# Values estimated by a neural network for possibly hypothetical materials (not first-principles results)

Formula, Symmetry, Case, Theory, Result
Al2Ti5Mo2, P-1, -, ML-r2SCAN meta-GGA, interband ε2 (1.5 eV) 31.6
Rh2CuTe4, Fd-3m, -, ML-r2SCAN meta-GGA, absorption of a small sphere in water (700 to 1350 nm) 5.32 μm²/μm³
Au2CuTiHf, I-4m2, -, ML-r2SCAN meta-GGA, interband ε2 (5 eV) 10.6
IrFeCl6, P-31c, 300 K, ML-r2SCAN+U+rVV10, tunnelling percent of conductivity 3.4